Surrogate-model predictions

[surrogate HSE06] 4H-SiC (P63mc), Be_Si-In_C pair (remark: shallow levels aren't counted): +3/+2 transition level relative to the CBM (downward) = 3.1 eV
[surrogate HSE06] zinc-blende AlAs (F-43m), interstitial C and the Zr_Al substitutional defect on neighbouring sites: energy gain upon Zr_Al(+1) + C_i(0) → Zr_Al–C_i(+1) = 0.61 eV
[surrogate HSE06] rhombohedral perovskite LaAlO3, F substituting for O paired with a Sr atom occupying a La site: Fermi-level-dependent binding energy at the conduction band's bottom = 0.23 eV
[ML-predicted HSE06] zinc-blende GaP (F-43m), nearest-neighbour pair of a single Cl interstitial and O at an interstitial site: complex binding energy for total charge +1 = 0.57 eV